Machine-learning estimates, not calculations

| Compound | Space group | Case | Theory | Result |
|---|---|---|---|---|
| 4H-SiC | - | Al on Si's site next to Co on Si's site | surrogate HSE06 | binding energy (positive if they attract) (Al_Si(-1) + Co_Si(0) → Al_Si–Co_Si(-1)) 0.12 eV |
| monoclinic HfO2 | P21/c | complex of an In_Hf substitution and a phosphorus atom occupying a hafnium site | ML-predicted HSE06 | neutral complex dissociation energy 4.17 eV |
| zincite (ZnO) | - | substitutional Zr on the Zn site with Zr on the Zn sublattice as its nearest neighbour | ML-predicted HSE06 | binding energy (Fermi level at the valence band's top) -1.62 eV |
| α-quartz SiO2 | P3221 | beryllium at a silicon site next to carbon replacing a silicon atom | ML-HSE06 | binding energy (positive if they attract) (Be_Si(0) + C_Si(+1) → Be_Si–C_Si(+1)) 1.35 eV |